Machine-learning estimates, not calculations

crystal, method, remark, result
rhombohedral NaHoS2(10-11) deposited on rhombohedral GeTe(11-20), surrogate r2SCAN+rVV10, -, separation work 0.53 J m-2
fcc Co(100) deposited on pyrochlore Bi2Ru2O7(111), surrogate r2SCAN+rVV10, -, separation work 2.49 J m-2
P63/mmc Co(10-10) on Pm-3m AuZn(100), surrogate r2SCAN+rVV10, -, separation work 3.15 J m-2
cubic FeRh(110) deposited on tetragonal XeF2(101), surrogate r2SCAN+rVV10, this method failed a lab check: work of separation, separation work 3.04 J m-2
tetragonal NbTe4(110) deposited on fluorite-type NiSi2(110), surrogate r2SCAN+rVV10, -, separation work 0.65 J m-2
cubic PbTe(100) deposited on tetragonal BaSe3(001), surrogate r2SCAN+rVV10, -, separation work 0.34 J m-2
P21/c MoO2(100) on I4/m Nb5Te4(110), surrogate r2SCAN+rVV10, -, separation work 0.77 J m-2
C2/m TaSb2(001) on P-3m1 Ta2C(0001), surrogate r2SCAN+rVV10, -, separation work 4.26 J m-2
cubic RhSi(111) deposited on L21 Co2FeAl(111), surrogate r2SCAN+rVV10, -, separation work 4.95 J m-2
Ce(111)/Ti2N(101) stack, surrogate r2SCAN+rVV10, "this method has passed no lab check, and failed one on pairs that react", ideal work of separation (W_sep) 2.86 J m-2
TiN(001)/V2C(111) stack, surrogate r2SCAN+rVV10, "this method has passed no lab check, and failed one on pairs that react", ideal work of separation (W_sep) 3.03 J m-2
Cu3Au(111) on WSi2(101) (molybdenum disilicide structure), surrogate r2SCAN+rVV10, "this method has passed no lab check, and failed one on pairs that react", ideal work of separation (W_sep) 3.07 J m-2
cubic Sr3SnO(100) deposited on rhombohedral Sb2Te2Se(0001), surrogate r2SCAN+rVV10, this method failed a lab check: work of separation, separation work 1.11 J m-2
CsCl-type TbZn(100) deposited on cubic TiC(100), surrogate r2SCAN+rVV10, -, separation work 2.56 J m-2
P-421c Pd4Se(001) on C2/m CoGe(110), surrogate r2SCAN+rVV10, -, separation work 3.54 J m-2
hexagonal Nb4AlC3(0001) deposited on cubic LuRh2(111), surrogate r2SCAN+rVV10, -, separation work 5.29 J m-2
C15 HfMo2(111) deposited on cubic KCl(100), surrogate r2SCAN+rVV10, this method failed a lab check: work of separation, separation work 0.72 J m-2
P-3m1 PtSe2(0001) on Fm-3m Th(111), surrogate r2SCAN+rVV10, -, separation work 2.27 J m-2
hexagonal Mg(10-10) deposited on fluorite-type NiSi2(110), surrogate r2SCAN+rVV10, -, separation work 1.71 J m-2
fcc Pt(111) deposited on rhombohedral AlF3(10-11), surrogate r2SCAN+rVV10, this method failed a lab check: work of separation, separation work 0.42 J m-2
orthorhombic YGe3(010) deposited on cubic PtP2(100), surrogate r2SCAN+rVV10, this method failed a lab check: work of separation, separation work 2.9 J m-2
orthorhombic SrV2O6(001) deposited on rock-salt KF(100), surrogate r2SCAN+rVV10, -, separation work 0.31 J m-2
cubic TiIr3(111) deposited on pyrite-type PdSb2(111), surrogate r2SCAN+rVV10, -, separation work 2.87 J m-2
rhombohedral KTbS2(10-14) deposited on hexagonal WSe2(0001), surrogate r2SCAN+rVV10, -, separation work 0.29 J m-2
D03 LaMg3(111) deposited on cubic Rb2Te(111), surrogate r2SCAN+rVV10, this method failed a lab check: work of separation, separation work 0.46 J m-2
hexagonal Ru(10-11) deposited on hexagonal Ti(10-10), surrogate r2SCAN+rVV10, -, separation work 6.32 J m-2
cubic TaIr3(110) deposited on B20 PdGa(110), surrogate r2SCAN+rVV10, -, separation work 4.52 J m-2
L10 MnPt(101) deposited on orthorhombic CrB(010), surrogate r2SCAN+rVV10, -, separation work 4.33 J m-2
B2 TiTc(100) deposited on tetragonal K2HgO2(001), surrogate r2SCAN+rVV10, this method failed a lab check: work of separation, separation work 0.73 J m-2
Pm-3m ThTe(111) on P-3m1 CaO2H2(0001), surrogate r2SCAN+rVV10, this method failed a lab check: work of separation, separation work 0.84 J m-2
cubic TmMg(100) deposited on C15 YNi2(100), surrogate r2SCAN+rVV10, -, separation work 2.94 J m-2
Im-3m Nb(110) on P63/mmc Ti2InN(0001), surrogate r2SCAN+rVV10, -, separation work 4.79 J m-2